# Output of a DFT surrogate for materials that may not exist (not simulated directly)

crystal & space group & system & theory & remark & result \\
\hline
amorphous Si55Al45 oxynitride with 38% N & - & - & ML-r²SCAN & a learned potential made the glass & energy of formation -2.22 eV/atom \\
Sc$_{17}$Ta$_{20}$N$_{40}$ & R3m & - & ML-r²SCAN & - & formation energy from the elements -1.70 eV/atom \\
Mn5S3 & P63/mcm & (0001) surface & ML-r²SCAN & - & surface formation energy 0.56 J/m2 \\
Zr$_3$CO$_8$ & P4$_1$2$_1$2 & - & ML-r²SCAN & - & effective mass of holes 4.7 m0 \\